Surrogate-model predictions

Crystal  Method  Remark  W_sep [J/m^2]
Bi(0001) bonded to LaInO₃(001)  ML-estimated r²SCAN+rVV10  this method failed a lab check: a work of adhesion's change between two substrates  0.5
Pbam Bi₂Al₄O₉(010)/Fm-3m BaO(100) stack  ML-estimated r²SCAN+rVV10  -  0.6
P4₂/mnm TaO₂(100)/Pm-3m RbGeI₃(110) stack  ML-estimated r²SCAN+rVV10  this method failed a lab check: work of separation  0.4
P6/mmm NbAu2(11-20) on Pm-3m PaIr3(100)  ML-estimated r²SCAN+rVV10  -  4.3
Ti(0001) bonded to NaTaO₃(010)  ML-estimated r²SCAN+rVV10  this method failed a lab check: a work of adhesion's change between two substrates  1.4
P-6m2 WC(10-10)/R-3m Bi(01-12) stack  ML-estimated r²SCAN+rVV10  -  1.6
Ce(001) on MgCO3(10−14) (calcite structure)  ML-estimated r²SCAN+rVV10  this method failed a lab check: a work of adhesion's change between two substrates  0.6
P6₃22 Ni₃N(10-11)/P4/mmm FePt(101) stack  ML-estimated r²SCAN+rVV10  -  3.6
P6₃/mcm Ti₅Si₃(10-10)/Fd-3m Ca₂Nb₂O₇(110) stack  ML-estimated r²SCAN+rVV10  this method failed a lab check: work of separation  2.1
P6₃/mmc BaAgSb(11-20)/R-3m Sr₂NI(10-14) stack  ML-estimated r²SCAN+rVV10  -  0.7
P63/mmc Cr2AlC(0001) on Fd-3m Fe3O4(111)  ML-estimated r²SCAN+rVV10  -  3.9
Fm-3m CoSi₂(110)/I-42m Ag₂BaGeS₄(110) stack  ML-estimated r²SCAN+rVV10  this method failed a lab check: work of separation  1.4
Pnma Ni₃B(001)/Pmn2₁ Cu₂CdGeS₄(010) stack  ML-estimated r²SCAN+rVV10  this method failed a lab check: work of separation  1.7
Pbcn W₂C(010)/C2/m Nb₂Se(100) stack  ML-estimated r²SCAN+rVV10  -  3.2
P63/mmc Ti3AlC2(0001) on I4/m Ti5Se4(110)  ML-estimated r²SCAN+rVV10  -  2.4
P4₂/mnm GeO₂(100)/Pm-3m RbCaF₃(100) stack  ML-estimated r²SCAN+rVV10  -  0.7